Estimated by a model fitted to DFT

Compound  Method  Remark  Work of separation [J/m²]
C49-type ZrSi2(001) covered by Zr(0001)  estimated r²SCAN+rVV10  this method has passed no lab check, and failed one on pairs that react  3.91
cubic ScPt(111) on an orthorhombic CaAg(001) substrate  estimated r²SCAN+rVV10  -  2.13
cubic RuAl(110) on a bcc Cs(110) substrate  estimated r²SCAN+rVV10  -  1.07
hexagonal Pt2B(0001) on a cubic BaMoO3(100) substrate  estimated r²SCAN+rVV10  -  1.9
tetragonal MnAl(001) on a rhombohedral NaLuS2(0001) substrate  estimated r²SCAN+rVV10  this method failed a lab check: work of separation  0.4
Pm-3n Mo3Ga(110) on P4/mmm Ba2Nb5O9(001)  estimated r²SCAN+rVV10  -  2.48
P42/mnm CrO2(110) on Pm-3m CsCl(110)  estimated r²SCAN+rVV10  this method failed a lab check: work of separation  0.43
monoclinic TaSe3(001) on a cubic Ti2C(110) substrate  estimated r²SCAN+rVV10  -  3.51
H-phase Ti2AlN(0001) on a tetragonal ZrS(001) substrate  estimated r²SCAN+rVV10  -  2.94
hexagonal Nb3Se4(10-10) on a cubic Rb2PtCl6(110) substrate  estimated r²SCAN+rVV10  this method failed a lab check: work of separation  1.05
TiO2(100) (rutile type) covered by NiAl(110)  estimated r²SCAN+rVV10  this method failed a lab check: a work of adhesion's change between two substrates  0.75
monoclinic HfS3(001) on a monoclinic Cu2SiS3(010) substrate  estimated r²SCAN+rVV10  -  0.29
trigonal HfTe2(0001) on a rhombohedral CsICl2(10-11) substrate  estimated r²SCAN+rVV10  this method failed a lab check: work of separation  0.19
cubic HfN(100) on a rhombohedral BaSnF6(11-20) substrate  estimated r²SCAN+rVV10  this method failed a lab check: work of separation  2.81
cubic Sc4C3(100) on a rhombohedral RhF3(10-14) substrate  estimated r²SCAN+rVV10  -  5.06
P42/mnm NiF2(110) on P3121 Te(10-10)  estimated r²SCAN+rVV10  -  0.28
face-centered cubic Au(111) on a C15 PrPt2(110) substrate  estimated r²SCAN+rVV10  -  2.65
Ni(111) on B-ended VB2(0001) (aluminium diboride structure)  estimated r²SCAN+rVV10  this method has passed no lab check, and failed one on pairs that react  4.89
tetragonal CoPt(001) on a cubic HgF2(111) substrate  estimated r²SCAN+rVV10  this method failed a lab check: work of separation  2.46
tetragonal AlInP2(100) [zincblende (110)] on a trigonal SrMg2As2(0001) substrate  estimated r²SCAN+rVV10  -  0.9
P63/mcm Nb5N6(10-10) on I4/mmm Sr4P2O(001)  estimated r²SCAN+rVV10  this method failed a lab check: work of separation  1.97
Fm-3m SrO(100) on Pnma P2O5(100)  estimated r²SCAN+rVV10  -  0.35
Ir(111) on TaN-ended TaN(10−11) (tungsten carbide structure)  estimated r²SCAN+rVV10  this method has passed no lab check, and failed one on pairs that react  3.83
body-centered cubic V(110) on a tetragonal NbPd3(001) substrate  estimated r²SCAN+rVV10  -  5.02